{"formula": "Pd (001) on top of BaWO4 (001) (scheelite structure)", "xc": "ML-r²SCAN+rVV10 with HSE06 band edges", "n-SBH [eV]": 2.56}
{"formula": "La (001) on top of BaWO4 (001) (scheelite structure)", "xc": "ML-r²SCAN+rVV10 with HSE06 band edges", "n-SBH [eV]": 1.00}
{"formula": "Ta (110) on top of In2O3 (110) (bixbyite structure)", "xc": "ML-r²SCAN+rVV10 with HSE06 band edges", "n-SBH [eV]": -0.61}
{"formula": "Pd (111) on top of Cu2O (111) (cuprite structure)", "xc": "ML-r²SCAN+rVV10 with HSE06 band edges", "n-SBH [eV]": 1.14}
{"formula": "Pd (111) on top of Al2SiO5 (001) (andalusite structure)", "xc": "ML-r²SCAN+rVV10 with HSE06 band edges", "n-SBH [eV]": 4.19}
{"formula": "Be(0001) on TiO2(101) (rutile structure)", "xc": "ML-r²SCAN+rVV10 with HSE06 band edges", "n-SBH [eV]": 0.42}
{"formula": "Au (111) on top of SrO-terminated SrTiO3 (001) (cubic perovskite structure)", "xc": "ML-r²SCAN+rVV10 with HSE06 band edges", "n-SBH [eV]": 2.28}
{"formula": "Rh (111) on top of LaScO3 (001) (orthorhombic perovskite structure)", "xc": "ML-r²SCAN+rVV10 with HSE06 band edges", "n-SBH [eV]": 2.79}